Source of all values: a machine-learned model estimating the named method's output, not calculations or measurements. Some random noise has been added.

With the ML-estimated r2SCAN+rVV10 functional, the work of separation (relaxed, with the impurity staying on whichever surface gives the lower energy) for the nickel(111)/tungsten trioxide (010) interface with fluorine impurities at 1.4e15 cm⁻² (remark: this method failed a lab check: a work of adhesion's change between two substrates) works out to 0.41 J m-2.
Density functional theory with ML-estimated r2SCAN+rVV10 puts the relaxed work of separation for copper(001)/dimolybdenum nitride (001) with 3.3 atoms of chromium per square nanometre between film and substrate (remark: this method has passed no lab check, and failed one on pairs that react) at 3.3 J m-2.
Result for an interface holding oxygen at a coverage of 0.60 ML between lanthanum(111) and calcium fluoride (110) (remark: this method failed a lab check: a work of adhesion's change between two substrates), ML-estimated r2SCAN+rVV10 level, work of separation: 0.9 J m-2.
Result for CuAu(101) on titanium monosilicide (210) with 9.6 atoms/nm² of sulfur where the two meet (remark: not checked against measurements), ML-estimated DFT (r2SCAN) level, relaxed interfacial work of separation: 0.5 J m-2.
The table lists the ML-estimated DFT (r2SCAN) work of adhesion (energy per area to part the interface into relaxed surfaces, leaving the impurity where the energy is lower) for a film of lanthanum(001) on yttrium fluoride (010) with 8.4 atoms of hydrogen per square nanometre at the interface (remark: not checked against measurements) as about 1.0 J m-2.
With exchange and correlation described by ML-estimated DFT (r2SCAN), the work of separation after relaxation for titanium aluminide (101) on polar orthorhombic hafnia-structured hafnium oxide (110) with 6.2 atoms/nm² of hydrogen where the two meet (remark: not checked against measurements) is 1.2 J m-2.
Entry for a layer of silver(001) on a substrate of hafnium germanate (001) with magnesium at 4.3 atoms per nm² sandwiched between them (remark: not checked against measurements): ML-estimated DFT (r2SCAN) relaxed work of adhesion = 1.11 J m-2.
Property: relaxed separation energy per unit area; system: copper(001) on magnesium fluoride (110) with carbon at a coverage of 1/2 ML where the two meet (remark: not checked against measurements); ML-estimated DFT (r2SCAN) value: 0.2 J m-2.
With exchange and correlation described by ML-estimated DFT (r2SCAN), the relaxed work of adhesion for the tantalum(110)/molybdenum mononitride (10-10) stack with 7.8 oxygen atoms per square nanometre between the layers (remark: not checked against measurements) is 1.4 J m-2.
Turning to the silver(001)-on-Ti-ended Ti2SC(0001) interface carrying oxygen at a dose of 1.2e15 cm^-2 (remark: not checked against measurements), the ML-estimated DFT (r2SCAN) relaxed film-substrate work of separation amounts to 0.6 J m-2.
The short answer is that the ML-estimated r2SCAN+rVV10 work of separation after relaxation for Ti-ended titanium diboride (0001) coated with aluminum(001), with chlorine at an areal density of 6.3 nm^-2 at the boundary (remark: this method has passed no lab check, and failed one on pairs that react) is 0.89 J m-2.
For reference, the ML-estimated r2SCAN+rVV10 relaxed separation energy per unit area for lanthanum oxyorthosilicate (-101) coated with rhenium(0001), with carbon at an areal density of 2.8 nm^-2 at the boundary (remark: this method failed a lab check: a work of adhesion's change between two substrates) is 1.38 J m-2.
According to ML-estimated DFT (r2SCAN), the relaxed separation work (lower of the values for leaving the impurity on the film or on the substrate) for bismuth(0001) bonded to V-ended vanadium diboride (0001) with boron at an areal density of 13.8 nm^-2 in between (remark: not checked against measurements) equals 0.94 J m-2.
ML-estimated r2SCAN+rVV10 predicts the relaxed interfacial work of separation for a layer of antimony(0001) on a substrate of strontium orthotitanate (001) with 4.2 atoms of carbon per square nanometre sandwiched between them (remark: this method failed a lab check: a work of adhesion's change between two substrates) to be 0.5 J m-2.
Note on the interface between bismuth(0001) and V-ended vanadium aluminum carbide (0001) containing 12.2 atoms/nm² of manganese (remark: not checked against measurements): film-substrate work of separation (including relaxation, with the impurity remaining on the surface where it is more stable) with ML-estimated DFT (r2SCAN) is about 2.26 J m-2.
Here the relaxed work of separation (cost per unit area of detaching the film, with the impurity on the more favourable face) for the palladium(111)/baddeleyite-structured hafnium oxide (111) stack with 0.60 ML of sulfur between the layers (remark: not checked against measurements) is given by ML-estimated DFT (r2SCAN) as about 0.11 J m-2.
